Estimated by a model fitted to DFT

compound, space group, case, theory, remark, result
β-Ga2O3, -, interstitial Cr carrying total charge +1, estimated r2SCAN, -, migration energy 0.32 eV
monoclinic ZrO2, -, vacant Zr site adjacent to the Zr monovacancy, ML-HSE06, shallow levels aren't counted, transition level for -6/-8 relative to the VBM 2.73 eV
In2O3, -, "Ga in interstitial configuration in charge state +1, bixbyite", estimated r2SCAN, -, energy barrier for diffusion (excluding formation) 1.09 eV
SiC, P63mc, "Co interstitial in the 0 charge state, 4H", surrogate r2SCAN, -, hopping barrier for long-range diffusion 1.22 eV
zinc-blende ZnS, -, Si_Zn substitution next to a vacancy on the zinc site, ML-HSE06, -, complex binding energy with E_F at mid-gap 1.92 eV
TiN, Fm-3m, "cobalt migration by the vacancy mechanism, rock-salt, on N's site, paired with a vacancy of N", ML-r2SCAN, -, kinetic barrier to long-range diffusion 3.72 eV
rutile SnO2, -, Mn at a site normally held by Sn and the F_i defect side by side, ML-predicted HSE06, shallow levels aren't counted, transition level for +2/+1 relative to the VBM 0.4 eV
α-Al2O3, -, S on O's site next to Sn on Al's site, ML-predicted HSE06, -, binding energy of the -1 complex 0.58 eV
ZnSe, F-43m, "0 state of substitutional Zr on the Zn sublattice diffusing with a Zn vacancy, zinc-blende", estimated r2SCAN, -, migration barrier 1.6 eV
Au, Fm-3m, "Pd_Au + V_Au complex, fcc", estimated r2SCAN, -, hopping barrier for long-range diffusion 0.54 eV
CuAu-type InGaAs2, -, "first-neighbour pair formed by the Fe_Ga substitutional defect and a single In vacancy, an ordered alloy", ML-predicted HSE06, -, pair binding energy (Fe_Ga(-1) + v_In(-1) → Fe_Ga–v_In(-2)) 0.09 eV
baddeleyite-type HfO2, -, single N interstitial as a nearest neighbour of Ca at a site normally held by Hf, ML-estimated HSE06, shallow levels aren't counted, transition level for +1/0 relative to the VBM 1.61 eV
2H-MoS2, P63/mmc, Ca on Mo's site next to interstitial Na, estimated HSE06, -, fixed-charge binding energy (q = 0) 0.63 eV
litharge-type SnO, -, F_i defect next to substitutional Cl on the O site, estimated HSE06, -, energy gain upon Cl_O(+1) + F_i(-1) → Cl_O–F_i(0) 0.53 eV
diamond, -, missing carbon atom next to a potassium interstitial, surrogate HSE06, shallow levels aren't counted, position of the 0/-1 level above the VBM 2.46 eV
zinc-blende CdTe, F-43m, nearest-neighbour pair of a single Te vacancy and one Cu atom in place of a host Cd atom, ML-HSE06, -, energy released by the reaction Cu_Cd(-1) + v_Te(0) → Cu_Cd–v_Te(-1) 0.25 eV
wurtzite GaN, P63mc, Y at a site normally held by Ga and a single C atom replacing N on neighbouring sites, estimated HSE06, -, neutral complex dissociation energy 0.18 eV
hexagonal La2O3, -, B occupying one La site and a single Si atom replacing O on neighbouring sites, surrogate HSE06, -, binding energy (positive if they attract) (B_La(0) + Si_O(+2) → B_La–Si_O(+2)) 2.72 eV
zinc-blende GaAs, -, W_int with charge +1, ML-predicted r2SCAN, -, activation energy for migration 1.32 eV
silicon, -, vacancy of Si next to interstitial Co, ML-HSE06, -, neutral complex dissociation energy 2.11 eV
InP, -, "C_P–V_P complex with charge -2, zinc-blende", ML-r2SCAN, -, activation energy for migration 2.14 eV
bixbyite Sc2O3, -, Cd on Sc's site next to Nb on Sc's site, surrogate HSE06, -, "binding energy, neutral complex from neutral partners 3.64 eV"
wurtzite AlN, P63mc, substitutional calcium on the aluminum sublattice beside a bromine atom occupying a nitrogen site, ML-HSE06, -, binding energy of the pair in charge state +1 1.4 eV
hcp Ti, -, Fe on the Ti site paired with a Ti vacancy, surrogate r2SCAN, -, activation energy for migration 0.77 eV